Estimates for ideal, clean interfaces

Pm-3m ZrRu(110) on R-3m SmSI(0001) was studied in ML-predicted r²SCAN+rVV10 (remark: this method failed a lab check: work of separation), where its work of interfacial separation equals 0.96 J/m2.

Within ML-predicted r²SCAN+rVV10, the YPt₃ (100)/cubic ZnS (110) interface (remark: this method failed a lab check: work of separation) is found to have a work of interfacial separation of 1.67 J/m2.

the DyH₂ (111)/SnF₃ (100) interface was studied in ML-predicted r²SCAN+rVV10 (remark: this method failed a lab check: work of separation), where its work of interfacial separation equals 2.28 J/m2.

the AcCl₃ (101̄0)/BaSi₂O₅ (100) interface was studied in ML-predicted r²SCAN+rVV10, where its work of interfacial separation equals 0.65 J/m2.

Within ML-predicted r²SCAN+rVV10, Fm-3m NiSi2(111) on P63/mmc AlTi4N3(0001) is found to have a work of interfacial separation of 4.11 J/m2.

the Ag (110)/RbN₃ (100) interface was studied in ML-predicted r²SCAN+rVV10 (remark: this method failed a lab check: work of separation), where its work of interfacial separation equals 0.49 J/m2.

the Re (0001)/Nb₂AlC (0001) interface was studied in ML-predicted r²SCAN+rVV10, where its work of interfacial separation equals 5.51 J/m2.

the TaN (112̄0) [P6̄2m]/PdSe₂ (001) interface was studied in ML-predicted r²SCAN+rVV10 (remark: this method failed a lab check: work of separation), where its work of interfacial separation equals 0.49 J/m2.

the CuAl₂ (211)/PtSe₂ (0001) interface was studied in ML-predicted r²SCAN+rVV10, where its work of interfacial separation equals 0.85 J/m2.

a Pb (001) coating on BaO-terminated BaSnO₃ (001) (cubic perovskite structure) was studied in ML-predicted r²SCAN+rVV10 (remark: this method failed a lab check: a work of adhesion's change between two substrates), where its work of separation (WoS) equals 0.52 J/m2.

Within ML-predicted r²SCAN+rVV10, Pm-3m LuPd(100) on P4/mmm FePt(001) is found to have a work of interfacial separation of 3.74 J/m2.

the TiAlN₂ (001) [rock salt (100)]/V₅Si₃ (100) interface was studied in ML-predicted r²SCAN+rVV10, where its work of interfacial separation equals 3.37 J/m2.

Within ML-predicted r²SCAN+rVV10, the Pr₂O₂S (011̄1)/Sr₂B₂O₅ (001) interface is found to have a work of interfacial separation of 0.85 J/m2.

Within ML-predicted r²SCAN+rVV10, the InSe (0001) [P6₃/mmc]/BaAl₂O₄ (0001) interface is found to have a work of interfacial separation of 0.28 J/m2.

Within ML-predicted r²SCAN+rVV10, the WB (001)/Bi₂OS₂ (001) interface (remark: this method failed a lab check: work of separation) is found to have a work of interfacial separation of 1.02 J/m2.

P63/mmc Al5C3N(0001) on I41/amd HfSiO4(100) was studied in ML-predicted r²SCAN+rVV10, where its work of interfacial separation equals 1.1 J/m2.